- AlGaSb2(001) covered by ScPt: ML-r²SCAN interface energy 0.4 J/m²
- ErAs on c-BN(110): ML-r²SCAN interface energy 3.3 J/m²
- Ge(100) covered by Fe3Pt: ML-r²SCAN interface energy 1.6 J/m²
- InGaP2(110) covered by MoRh3: ML-r²SCAN interface energy 0.2 J/m²
- 3C-SiC(110) covered by Ni2B: ML-r²SCAN interface energy 2.0 J/m²
- AlN(0001) covered by ScRh: ML-r²SCAN interface energy 2.0 J/m²
- YIn3 on AlGaAs2(001): ML-r²SCAN interface energy 0.1 J/m²
- Ge(110) covered by TiP: ML-r²SCAN interface energy 1.4 J/m²
- ZnSe(110) covered by ZrGa2: ML-r²SCAN interface energy 0.5 J/m²
- ZnO(10-10) covered by TiNi2Ga: ML-r²SCAN interface energy -0.4 J/m²
- OsB2 on Si(001): ML-r²SCAN interface energy 1.4 J/m²
- Si(100) covered by NbC, with As segregation: ML-r²SCAN interface energy 1.0 J/m²
- Ti3Pt5 on diamond(110): ML-r²SCAN interface energy 4.0 J/m²
- V3Pt on H-terminated diamond(111): ML-r²SCAN interface energy 1.7 J/m²
- TiSi on BP(110): ML-r²SCAN interface energy 1.4 J/m²
- Si(111) covered by AuCu3, with Al segregation: ML-r²SCAN interface energy 0.5 J/m²